Estimated by a model fitted to DFT

ML-HSE06 run on diamond, As_C-Li_i pair finished: stabilization energy of the pair in As_C(+1) + Li_i(-1) → As_C–Li_i(0) = 3.27 eV
surrogate HSE06 run on monoclinic HfO2 in P21/c, nearest-neighbor pair of lithium in place of one hafnium atom and a lanthanum atom occupying a hafnium site finished: stabilization energy of the pair in La_Hf(0) + Li_Hf(0) → La_Hf–Li_Hf(0) = 1.52 eV
ML-estimated HSE06 run on wurtzite GaN, Sr on Ga's site next to Te on N's site finished: binding energy (positive if they attract) (Sr_Ga(+1) + Te_N(+1) → Sr_Ga–Te_N(+2)) = 1.18 eV
ML-predicted HSE06 run on anatase (TiO2), Ag_Ti-F_i complex finished: energy released by the reaction Ag_Ti(0) + F_i(-1) → Ag_Ti–F_i(-1) = 0.88 eV
ML-predicted HSE06 run on θ-Al2O3 in C2/m, single F atom replacing O directly beside In occupying one Al site finished: binding energy with pair and constituents neutral = 0.87 eV
surrogate r2SCAN run on fluorite-type NiSi2, Ga substituting Ni and migrating via a Ni vacancy finished: migration barrier = 3.46 eV
estimated HSE06 run on zinc-blende BN, one Ge atom in place of a host B atom immediately neighbouring Na substituting for B finished: pair binding energy (Ge_B(+1) + Na_B(-1) → Ge_B–Na_B(0)) = 0.99 eV
ML-estimated HSE06 run on monoclinic ZrO2 in P21/c, Nb on Zr's site next to S on O's site (remark: shallow levels aren't counted) finished: +7/+5 charge-state transition energy above the VBM = 0.82 eV
ML-estimated HSE06 run on HfZrO4 in Pc, Mn on Hf's site next to Zn on Zr's site, an ordered alloy (remark: shallow levels aren't counted) finished: +1/0 level, VBM-referenced = 0.93 eV
surrogate HSE06 run on zinc-blende GaAs in F-43m, extra, interstitial N atom beside an In_Ga substitution finished: fixed-charge binding energy for In_Ga(0) + N_i(-1) → In_Ga–N_i(-1) = 0.06 eV
ML-predicted r2SCAN run on ZnTe, mobile interstitial Ta with charge +1, zinc-blende finished: rate-limiting migration barrier = 1.35 eV
ML-predicted HSE06 run on c-Si, complex of substitutional Ga on the Si site and the K interstitial at nearest-neighbour separation finished: binding energy evaluated at the conduction band's bottom = 0.6 eV
ML-HSE06 run on β-Ga2O3 in C2/m, Zr at a Ga site beside I at an O site (remark: shallow levels aren't counted) finished: depth of the +3/+2 level below the CBM = 3.79 eV
estimated HSE06 run on bixbyite In2O3, S on O's site next to interstitial C (remark: shallow levels aren't counted) finished: transition level above valence band (+6/+4) = 0.5 eV
ML-estimated HSE06 run on germanium, selenium atom occupying a germanium site paired with a nickel atom at an interstitial site (remark: shallow levels aren't counted) finished: transition level above valence band (+1/0) = 0.74 eV
surrogate HSE06 run on rutile GeO2 in P42/mnm, nearest-neighbor pair of Hf substituting for Ge and an Ag_Ge substitution finished: Fermi-level-dependent binding energy at the valence band's top = 0.21 eV